Neural-network predictions for possibly hypothetical materials:

We ran ML-r2SCAN+rVV10 with HSE06 band edges on Pm-3m PdCu3(100) on I-42m Cu2CdGeTe4(001) (remark: this method failed a lab check) and found that its Schottky barrier height for electrons is 0.20 eV. When a film of cubic LuPd(100) on tetragonal AlGaAs2(100) [zincblende (110)] is calculated with ML-r2SCAN+rVV10 with HSE06 band edges (remark: this method failed a lab check), the Schottky barrier height for electrons is 0.87 eV.